Meanwhile, the ML-estimated cell parameter a of EuCoSbF (P4/nmm) is 4.159 Å. Meanwhile, the ML-estimated cell parameter a of the gadolinium magnesium silicide Gd2MgSi2 (P4/mbm) is 6.70 Å.